Machine-learning estimates, not calculations

surrogate HSE06 run on monoclinic hafnia, hafnium self-interstitial next to a lithium-on-hafnium substitution finished: binding energy (positive if they attract) (between neutral defects) = 12.28 eV